Within ML-HSE06, In₃Li₃Se₄Te₂ (space group P-3m1) is found to have an estimated electronic band gap of 0.73 eV.

Within ML-HSE06, TlClO3 (space group P-4) is found to have an estimated electronic band gap of 4.83 eV.

Ni4Pd7Zn (space group P4/mmm) was studied in ML-HSE06, where its estimated electronic band gap equals 0.00 eV.

AsF₁₈P₂Rb₃Tl₆ (space group R3) was studied in ML-HSE06, where its estimated electronic band gap equals 4.75 eV.

Within ML-HSE06, Cu₂F₈PbSr (space group I422) is found to have an estimated electronic band gap of 4.77 eV.

IrMg₂Sb₃Sc₂Zr (space group Imm2) was studied in ML-HSE06, where its estimated electronic band gap equals 0.40 eV.

Within ML-HSE06, AlBr₃H₆N₂ (space group C2/m) is found to have an estimated electronic band gap of 4.70 eV.

Within ML-HSE06, Sr2In2Ni31Sb3 (space group P4/mbm) is found to have an estimated electronic band gap of 0.00 eV.

Within ML-HSE06, AgNi₂SiY (space group Imm2) is found to have an estimated electronic band gap of 0.00 eV.

Within ML-HSE06, Sr2AlGeAs (space group P21/m) is found to have an estimated electronic band gap of 0.53 eV.

Ac₂AgLiO₄ (space group P2₁) was studied in ML-HSE06, where its estimated electronic band gap equals 3.22 eV.

Cs2RbIrCl6 (space group Fm-3m) was studied in ML-HSE06, where its estimated electronic band gap equals 3.62 eV.

Within ML-HSE06, MgSeCl (space group C2/m) is found to have an estimated electronic band gap of 2.67 eV.

Within ML-HSE06, Ba3Y2MnO9 (space group P-3m1) is found to have an estimated electronic band gap of 0.00 eV.

N₂TeThTi (space group P-1) was studied in ML-HSE06, where its estimated electronic band gap equals 1.27 eV.

N₃Ti₄V₂ (space group R3m) was studied in ML-HSE06, where its estimated electronic band gap equals 0.00 eV.